Surrogate-model predictions for materials that may not exist:

ML-r2SCAN meta-GGA gives CsTa2O4(IO3)3 (P1) a bandgap pressure coefficient αP of -54 meV/GPa.
ML-r2SCAN meta-GGA gives Rb2SbO2(PO4) (Pnma) a bandgap pressure coefficient αP of 84 meV/GPa.
ML-r2SCAN meta-GGA predicts that CaAl2TeO6 (R-3) has a bandgap pressure coefficient αP of 12 meV/GPa.
ML-r2SCAN meta-GGA gives DyYAuSe4 (P-1) (remark: 4f levels left out) a bandgap pressure coefficient αP of -57 meV/GPa.